ML estimates for materials that may not exist.

ML-HSE06 + spin-orbit coupling run on Cd0.6875Zn0.3125Te/Al0.125In0.875Sb heterojunction (substrate: Zn0.375Cd0.625Te(001)) (remark: this method failed a lab check) finished: hole barrier from Zn0.3125Cd0.6875Te into In0.875Al0.125Sb = -0.72 eV
an ML model of a dielectric-dependent hybrid + spin-orbit coupling run on Ba0.5Pb0.5Hf0.25Ti0.75O3/SrTiO3 heterojunction (substrate: BiSc0.75In0.25O3(001)) (remark: this method failed a lab check) finished: hole barrier from Ba0.5Pb0.5Hf0.25Ti0.75O3 into SrTiO3 = 0.27 eV
ML-DFT (r2SCAN) run on sodium tantalum tungsten nitride (NaTaWN4) [P2_1/m, monoclinic], neutral point defect Va(N), N-rich chemical potentials finished: energy of formation = 2.19 eV
ML-r²SCAN+rVV10 run on Sr(111)–YSi(010) (CrB type) interface (remark: this method failed a lab check) finished: reversible work per unit area to separate the interface into two free surfaces = 1.10 J/m^2
ML-DFT (r2SCAN) run on interface between crystalline Ru3Ta and ZrO2, interfacial oxygen 7 nm⁻² (remark: a learned potential made the glass; this method failed a lab check) finished: effective work function = 4.67 eV
an ML model of a dielectric-dependent hybrid + spin-orbit coupling run on BaTiO3/Sr0.5Ba0.5HfO3 heterojunction (substrate: PrLuO3(001)) (remark: this method failed a lab check) finished: electron barrier from BaTiO3 into Ba0.5Sr0.5HfO3 = 2.23 eV
ML-r²SCAN+rVV10 run on 2L-ZrTeSe4 (remark: this method failed a lab check) finished: energy per unit area required to separate the layers = 0.274 J/m^2
ML-r²SCAN+rVV10 run on PdW18S35 [P3m1] finished: Tr(κ_L)/3 of the isotopically pure material at room temperature (BTE, r2SCAN functional) = 41 W/mK
ML-r²SCAN+rVV10 run on non-crystalline Si0.69Ta0.18B0.13O0.62N0.93 (remark: a learned potential made the glass) finished: mass density ρ_m = 4.12 g cm⁻³
ML-HSE06 + spin-orbit coupling run on GaP/GaAs heterojunction (substrate: AlP(001)) (remark: this method failed a lab check) finished: electron barrier from GaP into GaAs = -0.02 eV
ML-r²SCAN+U run on CrTi2(PO4)3 [C2/c] finished: hole effective mass m_p* = 13.0 m0
ML-DFT (r2SCAN) run on nickel platinum arsenide (Ni3Pt4As4) [Immm, orthorhombic], (011) slab finished: work function = 4.92 eV
ML-HSE06 + spin-orbit coupling run on Ga0.8125In0.1875Sb/AlSb0.75P0.25 heterojunction (substrate: InP0.5625Sb0.4375(001)) (remark: this method failed a lab check) finished: electron barrier from In0.1875Ga0.8125Sb into AlP0.25Sb0.75 = 0.23 eV
ML-DFT (r2SCAN) run on copper silicide (Cu8Si) [I4/mmm, tetragonal] finished: predicted band gap E_g = 0.00 eV
ML-DFT (r2SCAN) run on Au8RuPd6Sn2Mg8 [P-3m1, trigonal] finished: bulk modulus K = 119 GPa
ML-DFT (r2SCAN) run on Cr3Si/InGaP2(001) Schottky contact finished: interfacial energy γ = 1.56 J/m^2
ML-r²SCAN+rVV10 with HSE06 band edges run on Tl(10-10)/single-layer arsenene junction (remark: this method failed a lab check) finished: Φ_Bn = 0.52 eV
ML-r²SCAN+rVV10 with HSE06 band edges run on tetragonal Nb5Te4(100) on a tetragonal FeGa3(001) substrate (remark: this method failed a lab check) finished: Φ_Bn = 0.47 eV
ML-DFT (r2SCAN) run on Gd2Pu2TlSO12 [Cmmm], neutral Gd vacancy, Gd-rich finished: energy of formation = 12.95 eV
ML-r²SCAN on a learned potential's paths run on Ti4Cu6Ag4S13 [Cmc21], Ti migration by the vacancy mechanism, charge: 2, path: the easiest finished: migration energy = 1.20 eV
ML-r²SCAN on a learned potential's paths run on Sr4HfTi3O12 [I4mm], O migration by the vacancy mechanism, charge: -2, path: the easiest finished: migration energy = 0.56 eV
ML-hybrid DFT (HSE06) run on strontium iridium oxide (SrIrO4) [P2_1, monoclinic] finished: electronic part of the relative permittivity (ε_el) = 8.3
ML-r²SCAN+rVV10 with HSE06 band edges run on orthorhombic ZrPtGe(001) on a cubic C(111) substrate, coincidence cell 2 (remark: this method failed a lab check) finished: Φ_Bn = 4.17 eV
ML-r²SCAN with HSE06 band edges run on K2CaH4 [Pnma], interstitial Ca (remark: further charges may be stable) finished: ε(1+/0) − E_v = 3.78 eV
ML-r²SCAN+rVV10 run on amorphous Sn46Si46Hf6Se2 oxide (remark: a learned potential made the glass) finished: per-atom formation energy = -2.36 eV atom⁻¹
ML-DFT (r2SCAN) run on non-crystalline Zr15Te85 (at.%) (remark: a learned potential made the glass) finished: total dielectric constant (electronic + ionic) = 31.0
an ML model of a dielectric-dependent hybrid + spin-orbit coupling run on β-Ga0.75Al1.25O3/β-Ga1.75In0.25O3 heterojunction (substrate: β-Ga2O3(001)) (remark: this method failed a lab check) finished: electron barrier from β-Al1.25Ga0.75O3 into β-In0.25Ga1.75O3 = -1.26 eV
ML-DFT (r2SCAN) run on ZrOs/ZnS(110) Schottky contact finished: interfacial energy γ = 0.36 J/m^2
ML-r²SCAN+rVV10 run on potassium yttrium silver telluride (KY2AgTe4) [Cmcm, orthorhombic] finished: predicted band gap E_g = 0.91 eV
ML-r²SCAN+rVV10 run on non-crystalline N37Si25H20B18 (ρ = 2.492 g/cm³) (remark: a learned potential made the glass) finished: per-atom formation energy = -0.66 eV atom⁻¹
ML-DFT (r2SCAN) run on NbC on c-BN(110) finished: interfacial energy γ = 3.54 J/m^2
ML-hybrid DFT (HSE06) run on non-crystalline Si0.66Al0.34O1.52N0.21 (remark: a learned potential made the glass) finished: predicted energy gap including band tails = 5.02 eV